Surrogate-model predictions

## monoclinic HfO2, Se substitutional on O paired with a Ca substitutional on Hf (Se_{O}–Ca_{Hf})
ML-estimated HSE06 results
remark: shallow levels aren't counted
(0/−2) CTL below the CBM: 3.19 eV

## 4H-SiC (space group P63mc), Ag on Si's site next to Ge on Si's site
estimated HSE06 results
remark: shallow levels aren't counted
(−1/−2) CTL below the CBM: 1.46 eV

## beta-Ga2O3 (space group C2/m, #12), N substitutional on O paired with a Mo substitutional on Ga (N_{O}–Mo_{Ga})
estimated HSE06 results
remark: shallow levels aren't counted
(+2/+1) CTL below the CBM: 1.95 eV

## α-Al2O3 (space group R-3c), Mg on Al's site next to interstitial Be
estimated HSE06 results
remark: shallow levels aren't counted
(+1/−1) CTL below the CBM: 1.7 eV

## diamond cubic Si, substitutional Pd paired with substitutional Ge (Pd_{Si}–Ge_{Si})
ML-predicted HSE06 results
remark: shallow levels aren't counted
(0/−1) CTL below the CBM: 0.2 eV

## HfZrO4 (space group Pc, #7), Sr substitutional on Hf paired with a S substitutional on O (Sr_{Hf}–S_{O}), chemically ordered alloy
ML-estimated HSE06 results
remark: shallow levels aren't counted
(+4/+2) CTL below the CBM: 3.99 eV